These calculated values have been blurred a little, so none is exact

approximate HSE06 gives the Sc_Hf–N_O pair in baddeleyite-type HfO2 (remark: N_O–Sc_Hf(+3) has rearranged away from the named sites) an E_bind ((N_O–Sc_Hf)^+3 from N_O^+4 + Sc_Hf^-1, positive if bound) of 1.4 eV.
approximate HSE06 predicts that the N_i–Ga_Al pair in wurtzite AlN (P63mc) has an E_bind ((Ga_Al–N_i)^+3 from Ga_Al^0 + N_i^+3, positive if bound) of 0.14 eV.
approximate HSE06 gives N on O's site next to W on Hf's site in HfZrO4 (Pc) (an ordered alloy) (remark: a level of N_O–W_Hf may be missing) an E_bind ((N_O–W_Hf)^+3 from N_O^+1 + W_Hf^+2, positive if bound) of 0.54 eV.
approximate HSE06 predicts that the N_Si–Al_Si pair in diamond cubic Si has an E_bind (neutral pair from neutral constituents, positive if bound) of 1.7 eV.
approximate HSE06 predicts that the Mg_Ga–Fe_Ga pair in wurtzite GaN (P63mc) has an E_bind ((Fe_Ga–Mg_Ga)^0 from Fe_Ga^0 + Mg_Ga^0, positive if bound) of 0.37 eV.
approximate HSE06 predicts that the N_O–Al_Y pair in bixbyite Y2O3 has an E_bind ((Al_Y–N_O)^+2 from Al_Y^0 + N_O^+2, positive if bound) of 1.27 eV.
approximate HSE06 gives the Nb_Zr–Ga_Zr pair in monoclinic ZrO2 (P21/c) an E_bind (neutral pair from neutral constituents, positive if bound) of 3.47 eV.
approximate HSE06 predicts that a vacancy of O next to a vacancy of O in tetragonal SrTiO3 (I4/mcm) (remark: sensitive to the host's soft mode; the perfect host can distort, which the reference lacks; v_O–v_O(+4) may not be converged) has an E_bind ((V_O–V_O)^+4 from V_O^+2 + V_O^+2, positive if bound) of -0.33 eV.
approximate HSE06 predicts that the V_In–Ga_Zn pair in Ga1 In1 O4 Zn1 (P2/m) (alloy in an ordered configuration) (remark: Ga_Zn–v_In can rearrange into a lower defect) has an E_bind (EF = Ev + Eg/2, positive if bound) of 0.74 eV.
approximate HSE06 predicts that the Zn_Sn–F_O pair in rutile SnO2 has an E_bind ((F_O–Zn_Sn)^+1 from F_O^+1 + Zn_Sn^0, positive if bound) of 0.69 eV.
approximate HSE06 gives the Te_P–Mg_Ga pair in 3C-GaP an E_bind (n-type limit, EF = Ec, positive if bound) of 0.63 eV.
approximate HSE06 gives the F_i–Sn_Si pair in quartz (SiO2) (P3221) (remark: Sn_Si–F_i can rearrange into a lower defect; F_i can rearrange into a lower defect) an E_bind (neutral pair from neutral constituents, positive if bound) of 0.03 eV.